ScAlN2(010) [wurtzite (10-10)]/YPtSb(100)
functional: ML-r²SCAN+rVV10
interface dipole Δ: -1.80 eV

BaMg2As2(0001)/CdTe(110)
functional: ML-r²SCAN+rVV10
interface dipole Δ: -0.99 eV

LaMg3(111)/PdF4(100)
functional: ML-r²SCAN+rVV10
interface dipole Δ: -4.54 eV

Nb2O5(100)/KAgO(110)
functional: ML-r²SCAN+rVV10
interface dipole Δ: 3.28 eV

CaSb2O6(10-11)/InN(0001)B, fit 4
functional: ML-r²SCAN+rVV10
interface dipole Δ: 0.69 eV

Sr2Si(100)/Bi2O2Se(112)
functional: ML-r²SCAN+rVV10
interface dipole Δ: -1.52 eV

Fm-3m Cu(100) on Pnnm RuSb2(110)
functional: ML-r²SCAN+rVV10
interface dipole Δ: 0.13 eV

NiAl(110)/Ag3AsS3(11-20)
functional: ML-r²SCAN+rVV10
interface dipole Δ: 0.11 eV

Fd-3m Ge(100) on P-1 Ca2V2O7(001)
functional: ML-r²SCAN+rVV10
interface dipole Δ: 0.69 eV

Pbcn FeAl3Si2(100) on R-3c Cr2O3(01-12)
functional: ML-r²SCAN+rVV10
interface dipole Δ: 0.84 eV

NaErS2(0001)/InGaN2(100) [wurtzite (11-20)]
functional: ML-r²SCAN+rVV10
interface dipole Δ: -2.54 eV

P6/mmm TaB2(10-11) on R-3m Bi2Te2Se(0001)
functional: ML-r²SCAN+rVV10
interface dipole Δ: 0.27 eV

rhombohedral LaAlO3(0001)/tetragonal GeO2(110)
functional: ML-r²SCAN+rVV10
interface dipole Δ: -2.20 eV

Na(100)/Ca2Si(001), fit 4
functional: ML-r²SCAN+rVV10
interface dipole Δ: 0.15 eV

Pm(0001)/trigonal SiO2(01-11)
functional: ML-r²SCAN+rVV10
interface dipole Δ: -1.41 eV

CaAg(010)/BAsO4(100)
functional: ML-r²SCAN+rVV10
interface dipole Δ: -3.24 eV

P-3m1 SrMg2Sb2(0001) on Pm-3m BaSnO3(100)
functional: ML-r²SCAN+rVV10
interface dipole Δ: 0.16 eV

SrIn2O4(100)/Sc2O2S(0001)
functional: ML-r²SCAN+rVV10
interface dipole Δ: -0.79 eV

Bi2Al4O9(010)/SrTiO3(110)
functional: ML-r²SCAN+rVV10
interface dipole Δ: -0.57 eV

GaO2H(100)/CuGaS2(110)
functional: ML-r²SCAN+rVV10
interface dipole Δ: -0.81 eV

GdNbO4(110)/Ag2SiS3(001)
functional: ML-r²SCAN+rVV10
interface dipole Δ: -1.29 eV

CaMg2N2(0001)/Zn2SnO4(010) [spinel (110)]
functional: ML-r²SCAN+rVV10
interface dipole Δ: -1.71 eV

SnSe2(0001)/BaO2(110), fit 3
functional: ML-r²SCAN+rVV10
interface dipole Δ: 2.00 eV

SrMg2As2(10-11)/cubic HfO2(110)
functional: ML-r²SCAN+rVV10
interface dipole Δ: 0.49 eV